Calculated results with some random noise added

Formula; Space group; System; Method; Remark; Result
wurtzite ZnO; P63mc; Cu_Zn-Li_Zn pair; approximate HSE06; Li_Zn probably holds its hole too weakly here; complex binding energy, Cu_Zn(0) + Li_Zn(-1) → Cu_Zn–Li_Zn(-1) -0.24 eV
crystalline InGaZnO4, with Ga and Zn ordered in rows; -; Zn occupying one Ga site and the In monovacancy on neighbouring sites; approximate HSE06; "Zn_Ga–v_In(-4) can rearrange into a lower defect; Zn_Ga–v_In(-4) may not be converged; Zn_Ga–v_In can rearrange into a lower defect"; ε(-3/-4) referenced to the valence band edge 1.73 eV
hexagonal La2O3; -; Al_La-Sr_La pair; approximate HSE06; -; energy gain upon Al_La(+1) + Sr_La(-1) → Al_La–Sr_La(0) 0.39 eV
Hf0.5Zr0.5O2 in hafnia's polar orthorhombic form, with Hf and Zr in alternate (001) planes; -; C_O-Y_Hf complex; approximate HSE06; "the host may rearrange around C_O–Y_Hf(+3); the host may rearrange around C_O(+4)"; binding energy of the complex formed via C_O(+4) + Y_Hf(-1) → C_O–Y_Hf(+3) 0.85 eV
C-type Y2O3; -; Hf on Y's site next to a vacancy of O; approximate HSE06; at or just beyond a band edge in HSE06; position of the -2/-3 level above the VBM 5.95 eV
c-In2O3; -; N on O's site next to Si on In's site; approximate HSE06; -; binding energy (Fermi level at the conduction band's bottom) 0.79 eV
MoS2; P63/mmc; H_int carrying total charge -1, bulk 2H; approximate r2SCAN; -; migration barrier (within the (0 0 1) plane) 0.49 eV
TaN; -; F_N bound to a nearest-neighbour N vacancy, WC-type; approximate r2SCAN; -; diffusion barrier (within the (0 0 1) plane) 3.56 eV
α-Al2O3; R-3c; C atom occupying an Al site paired with a La atom occupying an Al site; approximate HSE06; "C_Al–La_Al(+3) may not be converged; the host may rearrange around C_Al–La_Al(+3)"; +3/+2 level, VBM-referenced 0.58 eV
4H-SiC; -; As on Si's site next to interstitial O; approximate HSE06; -; fixed-charge binding energy for As_Si(+1) + O_i(-2) → As_Si–O_i(-1) 0.83 eV
AlAs; -; -1 state of Sb atom at an interstitial site, zinc-blende; approximate r2SCAN; In r2SCAN a form with the displaced host atom further from the guest, or the host further rearranged, lies up to 0.6 eV below the lowest compact form; migration barrier (in all three dimensions) 0.23 eV
diamond cubic Si; -; Te atom occupying a Si site next to interstitial C; approximate HSE06; "the host may rearrange around Te_Si–C_i(+1); the host may rearrange around Te_Si–C_i(0)"; E(+1/0) − E_VBM 1.26 eV